Surrogate-model predictions for real and hypothetical materials (not first-principles results):

orthorhombic BaYAgSe₃ (Cmcm) by ML-B3LYP => predicted band gap Eg 2.51 eV
NiH4P2S8 (P-1) by ML-r2SCAN+rVV10 => predicted band gap Eg 1.56 eV